Estimates for ideal, clean interfaces

{"formula": "orthorhombic BaPd(010)/cubic ScPt₃(100) junction", "xc": "ML-predicted r2SCAN+rVV10", "interfacial work of separation [J/m²]": 2.07}
{"formula": "Cmcm Pd3Te2(010) on Pa-3 FeS2(100)", "xc": "ML-predicted r2SCAN+rVV10", "remark": "this method failed a lab check: work of separation", "interfacial work of separation [J/m²]": 1.38}